Surrogate-model predictions

crystal; method; remark; ideal work of separation [J/m2]
PtSi(011)/BAs(111)A stack; ML-predicted r²SCAN+rVV10; this method failed a lab check: work of separation; 2.3